Machine-learning estimates (not first-principles results).

Q: What does ML-r2SCAN+rVV10 give for K2BiHCl6 in P1?
A: The estimated band gap is 4.15 eV.

Q: What does ML-r2SCAN+rVV10 give for the Mg3 Se1 Te2(11-20) surface in P3m1?
A: The ionization energy is 6.06 eV.

Q: What does ML-r2SCAN with HSE06 band edges give for a Se(Si) center in Ag1 Cd1 Cu1 S4 Si1 in I-4 (remark: further charges may be stable)?
A: The transition level above valence band (0/-1) is 1.58 eV.

Q: What does ML-r²SCAN give for a V(S)× center in barium tantalum sulfide (Ba₅Ta₄S₁₅) in P-3m1 (S-rich)?
A: The formation energy is 1.68 eV.

Q: What does ML-r²SCAN give for crystalline HfSi on a-ZrO₂ (remark: a learned potential made the glass; this method failed a lab check)?
A: The effective work function is 3.75 eV.

Task: estimate the ML-r2SCAN+rVV10 result for hafnium telluride (HfTe₄) in P4/mcc.
Answer: estimated band gap 0.00 eV

Task: estimate the ML-r2SCAN+rVV10 result for Bi1 S1 Sb1 Se2 in P-6m2.
Answer: shear modulus 17.9 GPa

Q: What does ML-r2SCAN with hybrid band edges give for amorphous Hf0.9La0.1O1.95 on Ge7Sn (remark: a learned potential made the glass; this method failed a lab check)?
A: The electron barrier is 3.13 eV.

Task: estimate the ML-HSE result for amorphous La₂₉.₄Si₆.₅Ti₄.₄O₄₇.₁N₁₂.₅ (remark: a learned potential made the glass).
Answer: estimated gap with tail states 3.81 eV

Task: estimate the ML-r²SCAN result for amorphous Si66Al20W14 oxide (remark: a learned potential made the glass).
Answer: static dielectric constant 4.82

Q: What does ML-r²SCAN give for the (110) face of Fe-Pd-Al compound Fe₂Pd₆Al in Fmmm?
A: The work function is 4.71 eV.

Task: estimate the ML-r2SCAN+rVV10 result for amorphous Sr75Sb25 oxide (remark: a learned potential made the glass).
Answer: Young's modulus 57 GPa

Task: estimate the ML-r²SCAN result for the (001) face of scandium hafnium carbide (Sc₄HfC₄) in I4/m.
Answer: surface energy 1.36 J/m²

Q: What does ML-r2SCAN+U give for bismuth scandium fluoride (BiScF₆) in Immm?
A: The electron effective mass is 1.18 electron masses.

Q: What does ML-HSE give for C₁₂H₁₄N₂O in P1?
A: The estimated band gap is 4.26 eV.

Q: What does ML-r²SCAN give for the (100) face of niobium zinc boride (Nb₄ZnB) in P4/mcc?
A: The work function is 4.14 eV.

Q: What does ML-r2SCAN+rVV10 with HSE06 band edges give for Pnnm RuAs2(101) on P63/mmc BN(0001)?
A: The valence offset (film less substrate) is 1.94 eV.

Task: estimate the ML model of a dielectric-dependent hybrid + spin-orbit coupling result for the interface of K₀.₅Ag₀.₅Nb₀.₇₅Sb₀.₂₅O₃ with BiSc₀.₇₅Al₀.₂₅O₃ (substrate: PbTiO₃(001)) (remark: this method failed a lab check).
Answer: electron barrier from the first layer into the second 1.27 eV

Q: What does ML-r²SCAN give for amorphous SiO2/HfO2 with an oxide layer of 50% Ac and 50% Al (remark: a learned potential made the glass; this method failed a lab check; the HfO2 is largely crystalline)?
A: The threshold shift is -0.337 V.

Q: What does ML-r2SCAN+rVV10 on a learned potential's paths give for Bi hopping between interstitial positions in cubic CaAuBi (path: the easiest)?
A: The migration barrier is 0.40 eV.

Q: What does ML-r²SCAN give for As1 P1 Rh4 Zn2 in P3?
A: The formation energy is -0.50 eV per atom.

Task: estimate the ML-r²SCAN result for the Ba-Rh-Sn compound BaRh₃Sn₂ in P6/mmm.
Answer: plasma frequency 4.47 eV

Task: estimate the ML-r2SCAN+rVV10 with HSE06 band edges result for Fm-3m CoSi2(111) on F-43m CdS(110) (remark: this method failed a lab check).
Answer: electron barrier 0.08 eV

Task: estimate the ML-r2SCAN+U+rVV10 result for silver manganese chloride (Ag₂MnCl₆) in R-3.
Answer: hole mass 2.97 m_e